Values estimated by a neural network (not first-principles results).

When ScNi on a GaSb(110) substrate is calculated with ML-r2SCAN, the interfacial energy is -0.25 J m⁻². We ran ML-r2SCAN+rVV10 on bilayer AgAlP2Se6 (remark: this method failed a lab check) and found that its reversible work of separation per unit interface area is 0.257 J m⁻². When Cd5Se4S (R3m) is calculated with ML-r2SCAN, the electronic part of the relative permittivity at the r²SCAN level is 6.30. When BaSrLi2SO6 (I41/acd) is calculated with ML-r2SCAN, the CBM effective mass is 0.72 m₀. We ran ML-HSE06 on N on O's site in Au2(SeO3)2(SeO4) (Cmc21) (remark: further charges may be stable) and found that its (+/0) charge transition level above the VBM is 1.35 eV. We ran ML-HSE06 on KEu2F8 (C2/m) and found that its estimated energy band gap is 0.04 eV. We ran ML-r2SCAN+rVV10 on AgCl$_3$NaTl (P2$_1$/m, No. 11) and found that its estimated energy band gap is 2.90 eV. When amorphous Nb60N28H12 at 2.168 g/cm³ is calculated with ML-r2SCAN+rVV10 (remark: a learned potential made the glass), the formation energy relative to the pure elements is -0.59 eV/atom. We ran ML-r2SCAN with HSE06 band edges on Ga incorporated on the Si sublattice (GaSi) in ruthenium monosilicide (P2$_1$3, No. 198) (in the growth that favours it most) (remark: further charges may be stable) and found that its E$_{form}$ (E$_F$ at midgap) is 0.30 eV. We ran ML-r2SCAN+rVV10 on the Cd(10$\bar{1}$0)–GaTe monolayer interface and found that its unrelaxed interfacial cleavage energy is 0.32 J m⁻². When the (110) face of GeMn$_2$Ru (F$\bar{4}$3m, No. 216) is calculated with ML-r2SCAN, the work function Φ is 4.45 eV. When Mn on Th's site in ThNI (P4/nmm) is calculated with ML-r2SCAN+rVV10 with HSE06 band edges (remark: further charges may be stable), the (0/-) charge transition level above the VBM is 0.52 eV. When a neutral Te vacancy in Ag2AlGaTe4 (I-4) (Te-rich) is calculated with ML-r2SCAN+rVV10, the formation energy is 2.52 eV. We ran ML-r2SCAN on O$_8$RhSc$_3$Se (C2/m, No. 12) and found that its electronic part of the relative permittivity at the r²SCAN level is 5.52. We ran ML-r2SCAN+rVV10 on BeGaNTe (Pmn2$_1$, No. 31) (remark: without LO-TO splitting) and found that its maximum zone-center phonon frequency (no LO-TO splitting) is 797 cm-1. When Cs$_3$Ga$_6$IrS$_{12}$ (R3, No. 146) is calculated with ML-r2SCAN and r2SCAN+rVV10, the static relative permittivity is 8.6. We ran ML-HSE06 on Ac2AlP3 (C2/c) and found that its estimated energy band gap is 1.22 eV. We ran ML-r2SCAN with HSE06's shift on B$_{0.37}$Al$_{0.35}$Ta$_{0.28}$O$_{0.729}$N$_{0.701}$ glass (remark: a learned potential made the glass; this method failed a lab check) and found that its estimated Tauc optical gap is 3.68 eV. When Ag at an interstitial site (Ag$_{\mathrm{i}}$) in Al$_7$GaO$_{12}$ (R$\bar{3}$, No. 148) is calculated with an ML model of the study of a defect (r2SCAN, against HSE06's band edges) (remark: further charges may be stable), the E$_{form}$ (mid-gap Fermi level, growth conditions favoring the defect) is 7.96 eV. We ran ML-r2SCAN on ErWO4Cl (C2/m) and found that its static relative permittivity is 8.5. When the junction between BaTi$_{0.25}$Zr$_{0.75}$O$_3$ and PbSn$_{0.5}$Zr$_{0.5}$O$_3$, coherently strained to (001)-oriented PbSnO$_3$ is calculated with an ML model of a dielectric-dependent hybrid + SOC (remark: this method failed a lab check), the band offset CBM(PbZr$_{0.5}$Sn$_{0.5}$O$_3$) − CBM(BaZr$_{0.75}$Ti$_{0.25}$O$_3$) is 0.03 eV. When the monoclinic Te$_2$O$_5$(100)/tetragonal SrS$_2$(100) interface is calculated with ML-r2SCAN+rVV10 (remark: this method failed a lab check), the work of separation (WoS) is 1.40 J m⁻². We ran ML-r2SCAN+rVV10 on Sr3Sn2Se3 (R-3) and found that its modulus of elasticity in shear is 19.8 GPa. When Ba2Y2O5 (P21/c) is calculated with ML-r2SCAN, the electronic part of the relative permittivity at the r²SCAN level is 3.88. When As$_2$RhV$_3$ (P6$_3$/mmc, No. 194) is calculated with ML-r2SCAN, the intraband plasma frequency is 2.26 eV. When crystalline Hf$_3$Cd in contact with a-SiO$_2$ is calculated with ML-r2SCAN (remark: a learned potential made the glass; this method failed a lab check), the metal gate effective work function is 3.71 eV. We ran ML-r2SCAN on NiRu$_5$Zr$_6$ (Ama2, No. 40) and found that its estimated energy band gap is 0.00 eV. We ran ML-r2SCAN on the (211) face of SiSrZr (I4/mmm, No. 139) and found that its surface energy γ is 1.00 J m⁻². When Bi$_2$IrZr$_6$ (P$\bar{6}$2m, No. 189) is calculated with ML-r2SCAN+rVV10, the intraband plasma frequency is 3.25 eV. We ran ML-HSE06 on the (011) face of F$_7$GeIn (P2$_1$, No. 4) (from the bulk band edges) and found that its VBM depth below vacuum is 12.06 eV. We ran ML-DD-RSH-CAM on Sb on Ge's site in Zn2Ge2As3P (C2) (remark: further charges may be stable) and found that its (+/0) charge transition level above the VBM is 1.31 eV. When BaCuZn2 (Cmcm) is calculated with ML-r2SCAN, the modulus of elasticity in shear is 18.0 GPa.